Throughout this document, values are a machine-learned model's estimates of what the named functional would produce, not calculations or measurements. Some random noise has been added.

Here the dopant segregation energy (positive if the dopant prefers the semiconductor interior to every interface site) for ScSi on Ge(110) with the Ga_Ge substitutional defect at the interface (remark: an idealized interface) is given by surrogate DFT (r2SCAN) as -0.48 eV.
Result for the Ti5Si3/Ge(001) interface with P at a site normally held by Ge (remark: an idealized interface), surrogate DFT (r2SCAN) level, dopant segregation energy (positive if the dopant prefers the semiconductor interior to every interface site): -1.7 eV.
System: As on Zn's site next to interstitial H in InGaZnO4 (P2/m, an ordered alloy); functional: surrogate hybrid DFT (HSE06); binding energy Eb for neutral pair from neutral constituents (> 0 is attractive): 1.4 eV.
For the association energy (positive if bound) for neutral pair from neutral constituents for a scandium dopant on a germanium site next to vanadium in an interstitial position in tetragonal GeO2, the surrogate hybrid DFT (HSE06) value is 3.7 eV.
The surrogate DFT (r2SCAN) value of the dopant segregation energy for substitutional B on the Si site at the Ti0.8B0.2O1.63N0.18/SiGe(001) interface (remark: an idealized interface; a learned potential made the glass) is about -0.3 eV.
Question: For Br incorporated on the Si sublattice adjacent to Bi incorporated on the Si sublattice in zinc-blende Si0.5Ge0.5 (F-43m, ordered alloy structure), what is the binding energy Eb for neutral pair from neutral constituents (energy released on pairing) in surrogate hybrid DFT (HSE06)? Answer: about 0.9 eV.
Turning to a pair made of Bi incorporated on the O sublattice and Co in an interstitial position in beta-Ga₂O₃, the surrogate hybrid DFT (HSE06) association energy for neutral defects (positive if bound) amounts to about 1.8 eV.
This section concerns Li incorporated on the Zr sublattice complexed with Ni incorporated on the Si sublattice in zircon (ZrSiO4), whose binding energy (positive if they attract) (between neutral defects) in surrogate hybrid DFT (HSE06) is about 1.35 eV.
Surrogate r²SCAN+rVV10 predicts the work of separation after relaxation for the interface between TiN(001) and MgO(110) containing an amount of Cr equivalent to 1/4 ML (remark: this method failed a lab check: a work of adhesion's change between two substrates) to be about 1.8 J m⁻².
For a Co–Mo defect pair (Co(i)–Mo(i)) in baddeleyite (zirconium oxide), the surrogate hybrid DFT (HSE06) pairing energy for neutral defects (positive if bound) is about 0.3 eV.
For reference, the surrogate hybrid DFT (HSE06) binding energy Eb (energy released on pairing) for neutral pair from neutral constituents for a vacancy of S next to interstitial W in zinc-blende ZnS (F-43m) is 2.55 eV.
The surrogate hybrid DFT (HSE06) number for the binding energy (positive if they attract) (between neutral defects) of N on O's site next to interstitial Na in InGaZnO4 (P2/m, an ordered alloy) is 2.2 eV.
At the surrogate hybrid DFT (HSE06) level, the binding energy of the complex (neutral pair from neutral constituents, energy released on pairing) for the complex formed by the Mn interstitial and the Mn interstitial (Mn_i–Mn_i) in diamond-cubic germanium (Fd-3m) is about 2.2 eV.
If surrogate hybrid DFT (HSE06) is used for the nearest-neighbour pair of an extra vanadium atom on the monolayer and N substituting for Mo in ML MoTe2 (remark: all defects neutral), the resulting pairwise binding energy is 3.09 eV.
